| compound | symmetry | system | theory | remark | formation energy (EF = Eg/2) [eV] |
|---|---|---|---|---|---|
| As₄(P₂Se₆)₃ | P-1, triclinic | antimony replacing selenium, growth conditions giving the lowest defect formation energy | ML-r2SCAN+rVV10 with HSE06 band edges | further charges may be stable | 1.46 |
| Na₆MnS₄ | P6₃mc, hexagonal | sulfur-on-manganese antisite defect, growth conditions giving the lowest defect formation energy | ML-r2SCAN with HSE06 band edges | further charges may be stable | 1.62 |
| RhBS₃ | Pnma, orthorhombic | sulfur-on-boron antisite defect, growth conditions giving the lowest defect formation energy | ML-r2SCAN with HSE06 band edges | further charges may be stable | 2.30 |
| Sr₂In₅P₅ | Pnma, orthorhombic | strontium monovacancy, growth conditions giving the lowest defect formation energy | ML-r2SCAN+rVV10 with HSE06 band edges | further charges may be stable | 0.38 |